Output of a DFT surrogate for materials that may not exist (not simulated directly):

Fd-3m Si(100) on R-3m TlBiS2(10-14) / ML-r²SCAN+rVV10 (remark: this method failed a lab check) / interfacial work of separation: 1.29 J/m2
film of Fddd TiSi$_2$(111) on Pbca ZnAs(001) / ML-r²SCAN+rVV10 (remark: this method failed a lab check) / interfacial work of separation: 1.13 J/m2
Fm-3m NdS(100) on P-3m1 ZrTe2(0001) / ML-r²SCAN+rVV10 (remark: this method failed a lab check) / interfacial work of separation: 1.12 J/m2
P63/mmc Hf(10-10) on Pm-3m KHgF3(110) / ML-r²SCAN+rVV10 (remark: this method failed a lab check) / interfacial work of separation: 4.97 J/m2
film of P6$_3$/mmc MnTe(0001) on P4mm PbTiO$_3$(100), coincidence cell 2 / ML-r²SCAN+rVV10 (remark: this method failed a lab check) / interfacial work of separation: 0.30 J/m2
film of F$\bar{4}$3m InSb(110) on C2/c Cu$_6$Sn$_5$(110) / ML-r²SCAN+rVV10 (remark: this method failed a lab check) / interfacial work of separation: 1.21 J/m2
film of Ibam SiS$_2$(110) on Fm$\bar{3}$m Mg$_2$Si(111), coincidence cell 3 / ML-r²SCAN+rVV10 (remark: this method failed a lab check) / interfacial work of separation: 0.23 J/m2
P-62m Pt2Ge(10-10) on P-62m Pd2Si(11-21) / ML-r²SCAN+rVV10 (remark: this method failed a lab check) / interfacial work of separation: 3.08 J/m2
film of I4/mmm Y$_2$BiO$_2$(103) on Pm$\bar{3}$m SrTiO$_3$(100), coincidence cell 2 / ML-r²SCAN+rVV10 (remark: this method failed a lab check) / interfacial work of separation: 1.70 J/m2
film of Im$\bar{3}$m Li(111) on R3m BaTiO$_3$(11$\bar{2}$0) / ML-r²SCAN+rVV10 (remark: this method failed a lab check) / interfacial work of separation: 1.70 J/m2
film of I4/mmm MoSi$_2$(001) on Fd$\bar{3}$m LaMg$_2$(110) / ML-r²SCAN+rVV10 (remark: this method failed a lab check) / interfacial work of separation: 2.88 J/m2
I4/m Zr5Te4(110) on Cmcm SrSn(010) / ML-r²SCAN+rVV10 (remark: this method failed a lab check) / interfacial work of separation: 0.81 J/m2
Pnma La2TiO5(100) on I213 Hg3S2Cl2(100) / ML-r²SCAN+rVV10 (remark: this method failed a lab check) / interfacial work of separation: 0.99 J/m2
film of P$\bar{3}$m1 MgCl$_2$(0001) on F$\bar{4}$3m ZnSe(100) / ML-r²SCAN+rVV10 (remark: this method failed a lab check) / interfacial work of separation: 0.22 J/m2
film of Fm$\bar{3}$m Co$_2$MnSn(100) on P$\bar{3}$m1 La$_2$O$_2$S(01$\bar{1}$1) / ML-r²SCAN+rVV10 (remark: this method failed a lab check) / interfacial work of separation: 1.62 J/m2
film of P2$_1$ Te$_2$O$_5$(001) on Fm$\bar{3}$m ErSb(100) / ML-r²SCAN+rVV10 (remark: this method failed a lab check) / interfacial work of separation: 1.33 J/m2